Surrogate-model predictions

- P63/mmc ZrNi3(0001) on R-3m CdCN2(01-12): ML-estimated r²SCAN+rVV10 (remark: this method failed a lab check: work of separation) work of separation 1.5 J m⁻²
- Au (111) deposited on AgCuS (001): ML-estimated r²SCAN+rVV10 (remark: this method failed a lab check: work of separation) work of separation 1.8 J m⁻²
- P63mc Ru7B3(10-10) on R-3m RbDyO2(10-14): ML-estimated r²SCAN+rVV10 (remark: this method failed a lab check: work of separation) work of separation 1.7 J m⁻²
- orthorhombic perovskite BaTiO3 (100) deposited on Rb2CaH4 (001): ML-estimated r²SCAN+rVV10 work of separation 0.7 J m⁻²
- SrPd5 (10-10) deposited on LaBr3 (10-10): ML-estimated r²SCAN+rVV10 (remark: this method failed a lab check: work of separation) work of separation 0.7 J m⁻²
- VIr3 (111) deposited on TaP (001): ML-estimated r²SCAN+rVV10 work of separation 5.7 J m⁻²
- BaZrO3 (100) deposited on KSmS2 (0001): ML-estimated r²SCAN+rVV10 work of separation 0.6 J m⁻²
- Pm-3m SmRh(111) on I222 Ag2BaSnS4(100): ML-estimated r²SCAN+rVV10 (remark: this method failed a lab check: work of separation) work of separation 2.3 J m⁻²
- CuS (0001) deposited on HfTe2 (0001): ML-estimated r²SCAN+rVV10 work of separation 0.6 J m⁻²
- Fm-3m NdTe(100) on P213 CoSi(110): ML-estimated r²SCAN+rVV10 work of separation 1.7 J m⁻²
- MgCu2 (110) deposited on SiO2 (110) [I-42d]: ML-estimated r²SCAN+rVV10 (remark: this method failed a lab check: work of separation) work of separation 1.9 J m⁻²
- TaBO4 (100) deposited on KZnF3 (110): ML-estimated r²SCAN+rVV10 work of separation 1.8 J m⁻²
- NiAl(110) on VC(110) (rock salt structure): ML-estimated r²SCAN+rVV10 (remark: this method has passed no lab check, and failed one on pairs that react) work of separation 3.8 J m⁻²
- Pt3Ge (101) deposited on AlF3 (10-11): ML-estimated r²SCAN+rVV10 (remark: this method failed a lab check: work of separation) work of separation 0.4 J m⁻²
- Ru4Si3 (001) deposited on MgO (100): ML-estimated r²SCAN+rVV10 (remark: this method failed a lab check: work of separation) work of separation 0.9 J m⁻²
- F-43m BeTe(111)A on Fm-3m Li3Sb(111): ML-estimated r²SCAN+rVV10 work of separation 0.9 J m⁻²